Learned estimates of DFT results for known or invented materials (not simulated directly):

When amorphous SiO2/HfO2 with an oxide layer of 50% Ba and 50% Pm is calculated with ML-r2SCAN meta-GGA (remark: a learned potential made the glass; this method failed a lab check; the HfO2 is largely crystalline), the threshold voltage shift is -1.023 V.

When a-SiO2/a-HfO2 (oxide layer: 75% Ac + 25% Yb) is calculated with ML-r2SCAN meta-GGA (remark: a learned potential made the glass; this method failed a lab check; the HfO2 is largely crystalline), the threshold voltage shift is -0.541 V.

When a-SiO2/a-HfO2 (oxide layer: 75% Th + 25% Mg) is calculated with ML-r2SCAN meta-GGA (remark: a learned potential made the glass; this method failed a lab check; the HfO2 is largely crystalline), the threshold voltage shift is -0.387 V.

When a-SiO2/ZrO_x/a-HfO2 (10.9×10¹⁴ Zr atoms/cm² in the interlayer) is calculated with ML-r2SCAN meta-GGA (remark: a learned potential made the glass; this method failed a lab check; the HfO2 is largely crystalline), the threshold voltage shift is -0.091 V.

When amorphous SiO2/HfO2 with an oxide layer of 50% Sn and 50% In, at 10.9×10¹⁴ cations/cm² is calculated with ML-r2SCAN meta-GGA (remark: a learned potential made the glass; this method failed a lab check; the HfO2 is largely crystalline), the threshold voltage shift is -0.082 V.

We ran ML-r2SCAN meta-GGA on a-SiO2/a-HfO2 (oxide layer: 75% Mg + 25% Te) (remark: a learned potential made the glass; this method failed a lab check; the HfO2 is largely crystalline) and found that its threshold voltage shift is -0.400 V.

We ran ML-r2SCAN meta-GGA on a-SiO2/a-HfO2 (oxide layer: 50% Tc + 50% Zr) (remark: a learned potential made the glass; this method failed a lab check; the HfO2 is largely crystalline) and found that its threshold voltage shift is -0.204 V.

When a-SiO2/a-HfO2 (oxide layer: 75% Ra + 25% In) is calculated with ML-r2SCAN meta-GGA (remark: a learned potential made the glass; this method failed a lab check; the HfO2 is largely crystalline), the threshold voltage shift is -1.015 V.

When a-SiO2/a-HfO2 (oxide layer: 75% Ti + 25% Po) is calculated with ML-r2SCAN meta-GGA (remark: a learned potential made the glass; this method failed a lab check; the HfO2 is largely crystalline), the threshold voltage shift is -0.568 V.

When a-SiO2/a-HfO2 (oxide layer: 50% Gd + 50% Nd) is calculated with ML-r2SCAN meta-GGA (remark: a learned potential made the glass; this method failed a lab check; the HfO2 is largely crystalline), the threshold voltage shift is -0.523 V.

When amorphous SiO2/HfO2 with an oxide layer of 50% Al and 50% Ra is calculated with ML-r2SCAN meta-GGA (remark: a learned potential made the glass; this method failed a lab check; the HfO2 is largely crystalline), the threshold voltage shift is -0.607 V.

We ran ML-r2SCAN meta-GGA on a-SiO2/a-HfO2 (oxide layer: 75% Mg + 25% Gd) (remark: a learned potential made the glass; this method failed a lab check; the HfO2 is largely crystalline) and found that its threshold voltage shift is -0.375 V.

When a-SiO2/a-HfO2 (oxide layer: 75% Ce + 25% Sr) is calculated with ML-r2SCAN meta-GGA (remark: a learned potential made the glass; this method failed a lab check; the HfO2 is largely crystalline), the threshold voltage shift is -0.592 V.

When a-SiO2/a-HfO2 (oxide layer: 75% Pm + 25% B) is calculated with ML-r2SCAN meta-GGA (remark: a learned potential made the glass; this method failed a lab check; the HfO2 is largely crystalline), the threshold voltage shift is -0.450 V.

We ran ML-r2SCAN meta-GGA on a-SiO2/a-HfO2 (oxide layer: 75% Be + 25% Tc) (remark: a learned potential made the glass; this method failed a lab check; the HfO2 is largely crystalline) and found that its threshold voltage shift is -0.003 V.

We ran ML-r2SCAN meta-GGA on amorphous SiO2/HfO2 with an oxide layer of Sm (remark: a learned potential made the glass; this method failed a lab check; the HfO2 is largely crystalline) and found that its threshold voltage shift is -0.492 V.